Surrogate-model predictions

Task: estimate the ML-r2SCAN+rVV10 result for Hf(0001) on Ta-ended Ta2B(001) (CuAl2 structure) (remark: this method has passed no lab check, and failed one on pairs that react).
Answer: interfacial work of separation 4.1 J/m2

Task: estimate the ML-r2SCAN+rVV10 result for Bi₂O₃(010) covered by NiAl(110) (remark: this method failed a lab check: a work of adhesion's change between two substrates).
Answer: interfacial work of separation 0.9 J/m2

Q: What does ML-r2SCAN+rVV10 give for a film of D03 LaMg₃(111) on orthorhombic GdAlO₃(110) (remark: this method failed a lab check: work of separation)?
A: The interfacial work of separation is 1.9 J/m2.

Task: estimate the ML-r2SCAN+rVV10 result for P4/mmm MnIr(110) on P-3m1 CaZn2P2(0001) (remark: this method failed a lab check: work of separation).
Answer: interfacial work of separation 2.5 J/m2